## I-42d CuAlSe2 (101) on P3_121 BaZnO2 (01-12)
ML-r2SCAN+rVV10 results
remark: this method failed a lab check
W_sep: 1.52 J/m²

## a-Zn0.55In0.25Y0.2O1.225
ML-r2SCAN results
remark: a learned potential made the glass
DC dielectric constant: 15.1

## Im-3m Cr (100)/P-3m1 BaMg2P2 (10-11) Schottky contact
ML-r2SCAN+rVV10 with HSE06 band edges results
remark: this method failed a lab check
Ec − EF at the interface: 0.04 eV

## Fm-3m MgO (100) on I4/mmm Ba2HfS4 (001)
ML-r2SCAN+rVV10 results
remark: this method failed a lab check
W_sep: 0.45 J/m²

## a-Si0.55Ti0.38Hf0.07O2
ML-r2SCAN+rVV10 results
remark: a learned potential made the glass
per-atom formation energy: -3.12 eV/atom

## a-N21Nb23Ni56
ML-r2SCAN results
remark: a learned potential made the glass
per-atom formation energy: -0.27 eV/atom

## Zn9GaAl2(104) slab in #123
ML-r2SCAN results
E_vac − EF: 4.33 eV

## a-B55Fe45
ML-r2SCAN results
remark: a learned potential made the glass; the modulus is about 15% above a fully relaxed glass's
Young's modulus E: 245 GPa

## ScB7P8 in #115
ML-HSE06, on the structure from r2SCANh results
ion-clamped dielectric constant from the HSE06 hybrid functional: 9.5

## SrLuSF in #129
ML-GW (G0W0 from r2SCAN) results
estimated energy gap: 0.78 eV

## Zn2O(SO4) in #12, (001) facet, from the bulk band edges
ML-r2SCAN results
ionization potential: 8.68 eV

## MgBeS2 in Amm2
ML-r2SCAN results
Tr(κL)/3 of the isotopically pure material at room temperature (BTE, r2SCAN functional): 19.1 W m⁻¹ K⁻¹

## Sr2La(CO3)3F(100) slab in #11
ML-r2SCAN results
ionization potential: 6.22 eV

## amorphous SiO2/HfO2 stack with an oxide layer whose cations are 75% barium and 25% tin
ML-r2SCAN results
remark: a learned potential made the glass; this method failed a lab check; the HfO2 is largely crystalline
gate threshold voltage shift: -1.099 V

## Fm-3m Rb2O (100) on F-43m BN (100), coincidence cell 2
ML-r2SCAN+rVV10 results
remark: this method failed a lab check
W_sep: 0.49 J/m²

## TaGa2 in #139
ML-r2SCAN results
compression modulus: 147 GPa

## a-Ge0.6Si0.4OxNy (N/(N+O) = 0.33)
ML-r2SCAN results
remark: a learned potential made the glass
DC dielectric constant: 7.15

## Li2MgNi17Ge6 in #14
ML-r2SCAN results
room-temperature resistivity: 42.3 micro-ohm cm

## TeO2 (101) (paratellurite structure) with a Fe (110) overlayer
ML-r2SCAN+rVV10 with HSE06 band edges results
Ec − EF at the interface: 1.82 eV

## Ca4PtO6(01-12) slab in #167, from the bulk band edges
ML-r2SCAN results
ionization potential: 2.70 eV

## Ga2SbSeF in #12
ML-r2SCAN results
estimated energy gap: 0.99 eV

## P4/nmm BaHCl(001) on Pa-3 RuS2(100)
ML-r2SCAN+rVV10 with HSE06 band edges results
valence band discontinuity ΔEv (positive if higher in BaHCl): -0.98 eV

## a-Ba0.46Si0.28Hf0.26O1.54
ML-r2SCAN results
remark: a learned potential made the glass
DC dielectric constant: 12.5

## Tl3TaSeS3 in R3m
ML-r2SCAN+rVV10 results
compression modulus: 22.4 GPa

## Ba2B4Au2S9 in P21
ML-HSE06 results
estimated energy gap: 2.97 eV

## Ag2ZnSiTe4 in I-4
ML-r2SCAN+rVV10 results
remark: without LO-TO splitting
highest phonon wavenumber at q = 0 (without LO–TO splitting): 334 1/cm

## Zr3Sn4Sb2 in #5
ML-r2SCAN results
room-temperature resistivity: 28.6 micro-ohm cm

## interface between a-La0.6Ta0.4O1.9 and single-layer WSe2
ML-r2SCAN with hybrid band edges results
remark: a learned potential made the glass; this method failed a lab check
CBO (barrier for electrons): 2.34 eV

## Th2HfO6 in #164, P at the O position, growth conditions giving the lowest defect formation energy
ML-r2SCAN with HSE06 band edges results
remark: further charges may be stable
formation energy (EF = Eg/2): 2.93 eV

## AlSb0.125As0.875/Ga0.625In0.375As heterostructure, pseudomorphic on In0.9375Al0.0625P(001)
ML-HSE06 with spin–orbit coupling results
remark: this method failed a lab check
conduction band discontinuity ΔEc (positive if higher in In0.375Ga0.625As): -0.61 eV

## Zr4GaN2 in Cmcm, (001) surface
ML-r2SCAN results
γ_surf: 1.98 J/m²

## I4_1/amd TiO2 (112)/P6_3/m Si3N4 (10-10) heterojunction
ML-r2SCAN+rVV10 with HSE06 band edges results
valence band discontinuity ΔEv (positive if higher in TiO2): -1.75 eV